Approximate values: calculated results with some random noise added.

Method: approximate PBE0; property: binding energy (positive if they attract) (Ca_Al(+1) + S_N(+1) → Ca_Al–S_N(+2)); structure: the Ca-S pair (Ca_Al–S_N) in wurtzite aluminium nitride (P6₃mc); value: about -0.4 eV.
With exchange and correlation described by approximate PBE0, the binding energy (positive if they attract) (N_O(+2) + Nb_Hf(+1) → N_O–Nb_Hf(+3)) for N on O's site next to Nb on Hf's site in monoclinic HfO2 (P21/c) is about -0.50 eV.
Going by approximate HSE06, the binding energy (positive if they attract) (Si_Ga(+1) + v_O(+2) → Si_Ga–v_O(+3)) for Si on Ga's site next to a vacancy of O in InGaZnO4 (P2/m, an ordered alloy) should be 0.2 eV.
Question: For the Mg-Si pair (Mg_Si–Si_C) in 4H-carborundum (remark: Mg_Si–Si_C(+4) may not be converged), what is the binding energy (positive if they attract) (Mg_Si(+1) + Si_C(+1) + 2 h⁺ → Mg_Si–Si_C(+4)) in approximate HSE06? Answer: about 5.01 eV.
Modelling In on Ga's site next to a vacancy of O in β-Ga2O3 (C2/m) with approximate PBE0, one finds that the binding energy (positive if they attract) (In_Ga(0) + v_O(+2) → In_Ga–v_O(+2)) is -0.1 eV.
With exchange and correlation described by approximate HSE06, the binding energy (positive if they attract) (La_Zr(0) + Ta_Hf(+1) → La_Zr–Ta_Hf(+1)) for the La-Ta pair (La_Zr–Ta_Hf) in monoclinic ordered Hf₀.₅Zr₀.₅O₂ (Pc, an ordered alloy) is -0.3 eV.
The approximate r2SCAN functional places the binding energy (positive if they attract) (v_S(0) + H_i(0) → v_S–H_i(0)) for a vacancy of S next to interstitial H in 2H-WS2 (P63/mmc) at 1.95 eV.
For the N-Y pair (N_O–Y_Hf) in monoclinic hafnium dioxide (remark: the host may rearrange around N_O–Y_Hf(+5); N_O–Y_Hf(+5) may not be converged; N_O(+5) may not be converged), approximate PBE0 gives the binding energy (positive if they attract) (N_O(+5) + Y_Hf(0) → N_O–Y_Hf(+5)) as 1.55 eV.
We report the approximate HSE06 binding energy (positive if they attract) (Fermi level at mid-gap) for the Al-Y pair (Al_Ge–Y_Ge) in alpha-quartz germanium oxide (P3₁21) (remark: Al_Ge–Y_Ge can rearrange into a lower defect; Y_Ge can rearrange into a lower defect) as -0.3 eV.
